Surrogate-model predictions

According to ML-estimated r2SCAN+rVV10, hexagonal La10Si8O3 (10-10)/tetragonal Ir3Si (101) has a W_sep of 3.65 J/m2. At the ML-estimated r2SCAN+rVV10 level, cubic LaSe (100)/orthorhombic ScGe2 (010) shows a W_sep of 1.84 J/m2. At the ML-estimated r2SCAN+rVV10 level, orthorhombic BaZnOS (010)/orthorhombic YCuS2 (100) shows a W_sep of 1.38 J/m2. According to ML-estimated r2SCAN+rVV10, hexagonal Pt2Ge (10-10)/trigonal BaMg2Sb2 (0001) (remark: this method failed a lab check: work of separation) has a W_sep of 1.95 J/m2. At the ML-estimated r2SCAN+rVV10 level, cubic CaO (100)/tetragonal AgGaSe2 (110) shows a W_sep of 0.45 J/m2. According to ML-estimated r2SCAN+rVV10, Fm-3m Co(111) on P6/mmm LaGa2(10-12) has a W_sep of 2.66 J/m2. At the ML-estimated r2SCAN+rVV10 level, rock-salt MgO (100)/chalcopyrite-type CuPN2 (101) shows a W_sep of 1.09 J/m2. According to ML-estimated r2SCAN+rVV10, body-centered tetragonal In (101)/rhombohedral Zr3O (0001) has a W_sep of 2.93 J/m2. According to ML-estimated r2SCAN+rVV10, I4/mmm Pt2Si(101) on Fm-3m CaO(100) (remark: this method failed a lab check: work of separation) has a W_sep of 1.1 J/m2. At the ML-estimated r2SCAN+rVV10 level, TiSi2 (010) [Cmcm]/monoclinic Ni3Sn4 (100) shows a W_sep of 3.05 J/m2. At the ML-estimated r2SCAN+rVV10 level, AuCu3-type TmIn3 (100)/fcc Au (100) shows a W_sep of 2.62 J/m2. At the ML-estimated r2SCAN+rVV10 level, P-3m1 PtTe2(0001) on Pnma YCuS2(001) (remark: this method failed a lab check: work of separation) shows a W_sep of 0.43 J/m2. According to ML-estimated r2SCAN+rVV10, I4/mcm Zr2Ni(110) on P-3m1 HfS2(0001) (remark: this method failed a lab check: work of separation) has a W_sep of 2.08 J/m2. According to ML-estimated r2SCAN+rVV10, orthorhombic LaGaO3 (001)/orthorhombic MoO3 (100) has a W_sep of 0.56 J/m2. According to ML-estimated r2SCAN+rVV10, 1:2 ordered perovskite Ba3MgNb2O9 (10-12)/tetragonal Ba2ZrO4 (001) has a W_sep of 0.66 J/m2. At the ML-estimated r2SCAN+rVV10 level, CrB-type TaB (001)/hexagonal Zr (10-11) shows a W_sep of 4.73 J/m2. At the ML-estimated r2SCAN+rVV10 level, Pnma Ir3Si4(100) on P4/nmm SrHCl(001) (remark: this method failed a lab check: work of separation) shows a W_sep of 0.32 J/m2. At the ML-estimated r2SCAN+rVV10 level, orthorhombic Ir2Si (010)/cubic PdCu3 (110) shows a W_sep of 3.63 J/m2. At the ML-estimated r2SCAN+rVV10 level, Pm-3m Ba3SnO(111) on P-3m1 Co2AlSi2(0001) shows a W_sep of 2.06 J/m2. According to ML-estimated r2SCAN+rVV10, tetragonal MoSi2 (101)/B2 TiRe (110) has a W_sep of 5.02 J/m2. According to ML-estimated r2SCAN+rVV10, Fm-3m LaSe(100) on C2/m BiSe2(10-1) (remark: this method failed a lab check: work of separation) has a W_sep of 1.75 J/m2. At the ML-estimated r2SCAN+rVV10 level, Fd-3m TiW(110) [bcc (110)] on Pnma NiGe(001) shows a W_sep of 3.7 J/m2. According to ML-estimated r2SCAN+rVV10, Zn(0001) on LaInO3(001) (orthorhombic perovskite structure) (remark: this method failed a lab check: a work of adhesion's change between two substrates) has a W_sep of 0.93 J/m2. According to ML-estimated r2SCAN+rVV10, fcc Al (111)/orthorhombic SiS2 (100) (remark: this method failed a lab check: work of separation) has a W_sep of 0.21 J/m2. At the ML-estimated r2SCAN+rVV10 level, orthorhombic ScSi (010)/rhombohedral Bi3Se4 (0001) shows a W_sep of 1.8 J/m2. At the ML-estimated r2SCAN+rVV10 level, rutile RuO2 (100)/cubic ScPtSb (110) (remark: this method failed a lab check: work of separation) shows a W_sep of 2.59 J/m2. At the ML-estimated r2SCAN+rVV10 level, monoclinic CuAl (10-1)/tetragonal MoSi2 (101) shows a W_sep of 2.97 J/m2. At the ML-estimated r2SCAN+rVV10 level, rhombohedral Sr3P2O8 (0001)/cubic LiBr (100) shows a W_sep of 0.33 J/m2. According to ML-estimated r2SCAN+rVV10, TiSi2 (001) [Fddd]/β-ThCl4 (101) (remark: this method failed a lab check: work of separation) has a W_sep of 0.57 J/m2. At the ML-estimated r2SCAN+rVV10 level, cubic TaC (100)/SiC (100) [F-43m] (remark: this method failed a lab check: work of separation) shows a W_sep of 3.52 J/m2. According to ML-estimated r2SCAN+rVV10, rhombohedral RbDyS2 (0001)/trigonal InSiTe3 (0001) has a W_sep of 0.28 J/m2. According to ML-estimated r2SCAN+rVV10, cubic InAs (111)A/hexagonal SrIn2P2 (0001) has a W_sep of 1.2 J/m2.